Estimated by a model fitted to DFT

Compound & Functional & Remark & Work of separation [J/m²] \\
\hline
Pnma TiSi(001)/P2$_1$/m V$_2$O$_5$(001) junction & ML-predicted r2SCAN+rVV10 & this method failed a lab check: work of separation & 2.52 \\
P6$_3$/mmc Ti(0001)/P-4m2 InGaSb$_2$(100) [zincblende (110)] junction & ML-predicted r2SCAN+rVV10 & this method failed a lab check: work of separation & 2.41 \\
F-43m BeS(110)/F-43m ZnS(110) junction & ML-predicted r2SCAN+rVV10 & - & 0.2 \\
P6$_3$/mmc Pt$_2$B(10-10)/R-3 MnTiO$_3$(01-12) junction & ML-predicted r2SCAN+rVV10 & this method failed a lab check: work of separation & 1.82 \\
Ca(001)/rutile-type SnO$_2$(101) interface & ML-predicted r2SCAN+rVV10 & this method failed a lab check: a work of adhesion's change between two substrates & 3.37 \\
P6$_3$/mmc La(0001)/R-3 CrBr$_3$(0001) junction & ML-predicted r2SCAN+rVV10 & this method failed a lab check: work of separation & 0.78 \\
I4$_1$md NbP(001)/Im-3m V(100) junction & ML-predicted r2SCAN+rVV10 & - & 4.64 \\
P4/mbm Ta$_3$B$_2$(100)/R-3m CaGa$_2$As$_2$(11-20) junction & ML-predicted r2SCAN+rVV10 & this method failed a lab check: work of separation & 2.67 \\
I4/mmm Pt2Si(100) on P-6m2 WC(10-10) & ML-predicted r2SCAN+rVV10 & - & 3.46 \\
I-4 ZnGa$_2$S$_4$(100)/Pm-3m K$_3$AuO(100) junction & ML-predicted r2SCAN+rVV10 & - & 1.06 \\
Be(0001) on LaAlO3(11−20) (rhombohedral perovskite structure) & ML-predicted r2SCAN+rVV10 & this method failed a lab check: a work of adhesion's change between two substrates & 1.26 \\
Fm-3m Mg$_2$Sn(111)/Cmc2$_1$ Zn$_2$PN$_3$(100) junction & ML-predicted r2SCAN+rVV10 & - & 1.11 \\